Surrogate-model predictions

According to ML-estimated DFT-HSE06, the Si-H pair (Si_O–H_i) in baddeleyite-type hafnia (remark: shallow levels aren't counted) has a (+7/+5) transition level above the valence band of 1.56 eV.